Estimates, from a fitted model

Columns: ML-estimated band gap [electron-volts]; ML-estimated Debye temperature θ_D [K]; ML-estimated coefficient of thermal conductivity [W/(cm K)]
CoPN2: 1.99 680 0.283
AgO4ReTlZn: 1.87 210 0.0142
Ba5Si3Se4S7: 3.26 210 0.0103
Zn0.9Cu0.1Se: 2.13 260 0.0455
ZnSc2Se3.92O0.08: 1.39 270 0.0220
Rb1.64Ag0.36ZnSnSe4: 1.86 160 0.0059
SrTi0.65Zr0.35O3: 3.30 520 0.0489
SrIn2Se2S2: 2.59 220 0.0118
Mn0.95Co0.05Se2O6: 2.66 310 0.0227
TlAlTe2: 1.27 150 0.0061
Ba2.88Ca0.12Er2P4S16 (Pbcn): 3.29 240 0.0095
H8Si2SeS2Br2N4: 3.74 240 0.0131
SrCuAl1.92C0.08O5: 2.65 500 0.0362
HgB1.5H2C0.5I2N: 2.46 130 0.0128
Gd2S7Si2: 3.21 280 0.0126
Cs2MnFeSbS6: 1.40 180 0.0097
SrKPO3: 6.03 340 0.0159
FeSe0.85S0.15: 0.74 220 0.0297
KY0.96La0.04GeS4: 3.15 240 0.0143
Sn0.56TePb0.44: 0.08 190 0.0187
K0.85Ag0.15SbO3: 3.00 400 0.0270
Mg2SiS4: 4.27 420 0.0245
ZnBiBrO2: 3.00 210 0.0127
Er0.8Y1.2MnNiO6: 1.61 470 0.0230